{"formula": "W(110) on SrHfO3(001) (orthorhombic perovskite structure)", "xc": "ML-r2SCAN+rVV10", "remark": "this method failed a lab check", "work of adhesion (lesser of the work of separation and twice the metal surface energy) [J m⁻²]": 2.06}